ML-r2SCAN+rVV10 gives a-Lu21.2La18.8O60 (remark: a learned potential made the glass) a Young's modulus of 94 GPa.